Learned estimates of DFT results for known or invented materials

ML-r²SCAN run on La7Co2IrAu21 (P4/mmm) finished: wavelength (dip in reflectance) = 471 nm
ML-r2SCAN+rVV10 run on Cs2Nb3Ge3 (P-6m2) finished: wavelength (dip in reflectance) = 548 nm
ML-r²SCAN run on Ca2Mg3Sn (Pmm2) finished: wavelength (dip in reflectance) = 484 nm
ML-r²SCAN run on TbZnSn2 (P4/nmm) finished: wavelength (dip in reflectance) = 654 nm
ML-r²SCAN run on Mg4Al3Zn8Ag (Cmmm) finished: wavelength (dip in reflectance) = 569 nm
ML-r²SCAN run on Ca2YCu2Al7 (R-3m) finished: wavelength (dip in reflectance) = 532 nm
ML-r2SCAN+rVV10 run on Y4Zr4SiTe6P3 (P2/m) finished: wavelength (dip in reflectance) = 481 nm
ML-r2SCAN+rVV10 run on Hf2PSeS (I4/m) finished: wavelength (dip in reflectance) = 589 nm
ML-r²SCAN run on Ba2V2Zn6Ga3Rh2 (R-3) finished: wavelength (dip in reflectance) = 534 nm
ML-r2SCAN+rVV10 run on La6MnN2 (P-62m) finished: wavelength (dip in reflectance) = 442 nm
ML-r²SCAN run on CuGe3 (P63/mmc) finished: wavelength (dip in reflectance) = 593 nm
ML-r²SCAN run on NiCuGe4 (I4/mcm) finished: wavelength (dip in reflectance) = 494 nm
ML-r²SCAN run on BaSrCu2P2 (P-3m1) finished: wavelength (dip in reflectance) = 415 nm
ML-r²SCAN run on Sc2RuBe3 (P4/mmm) finished: wavelength (dip in reflectance) = 446 nm
ML-r²SCAN run on Co2ScCuO (P4/mmm) finished: wavelength (dip in reflectance) = 495 nm
ML-r²SCAN run on Ti2VPtCu2Ga2 (P21/c) finished: wavelength (dip in reflectance) = 460 nm